Estimates for ideal, clean interfaces

At the ML-estimated r2SCAN+rVV10 level, a NdPt$_2$(110)/AgBr(100) stack (remark: this method failed a lab check: work of separation) shows an ideal work of separation (W$_{sep}$) of 1.52 J m⁻². At the ML-estimated r2SCAN+rVV10 level, a ZrS(001)/BaF$_2$(110) stack (remark: this method failed a lab check: work of separation) shows an ideal work of separation (W$_{sep}$) of 0.55 J m⁻². At the ML-estimated r2SCAN+rVV10 level, Nb$_2$C(0001) with a RuAl(110) overlayer (remark: this method has passed no lab check, and failed one on pairs that react) shows a separation work of 5.04 J m⁻². According to ML-estimated r2SCAN+rVV10, a NiB(111)/Co$_2$FeAl(100) stack has an ideal work of separation (W$_{sep}$) of 4.72 J m⁻².